- Na$_2$O(111) deposited on CaSc$_2$O$_4$(100): ML-r2SCAN+rVV10 (remark: this method failed a lab check) ideal work of separation (W$_{sep}$) 1.17 J/m²
- CdGeAs$_2$(101) deposited on InP(110): ML-r2SCAN+rVV10 (remark: this method failed a lab check) ideal work of separation (W$_{sep}$) 0.74 J/m²
- Co$_2$Al$_9$(101) deposited on tetragonal BaTiO$_3$(100): ML-r2SCAN+rVV10 (remark: this method failed a lab check) ideal work of separation (W$_{sep}$) 2.14 J/m²
- P-3m1 Co2AlSi2(11-20) on P63/mmc Ru(10-10): ML-r2SCAN+rVV10 (remark: this method failed a lab check) ideal work of separation (W$_{sep}$) 4.51 J/m²
- Pd(111) deposited on Fe$_4$N(110): ML-r2SCAN+rVV10 (remark: this method failed a lab check) ideal work of separation (W$_{sep}$) 4.18 J/m²
- Fm-3m TiC(100) on P4/mbm V3B2(100): ML-r2SCAN+rVV10 (remark: this method failed a lab check) ideal work of separation (W$_{sep}$) 4.09 J/m²
- CaWO$_4$(001) deposited on RbLaO$_2$(10$\bar{1}$4): ML-r2SCAN+rVV10 (remark: this method failed a lab check) ideal work of separation (W$_{sep}$) 0.70 J/m²
- Fm-3m Cu(111) on Pmmn CuTe(001): ML-r2SCAN+rVV10 (remark: this method failed a lab check) ideal work of separation (W$_{sep}$) 1.08 J/m²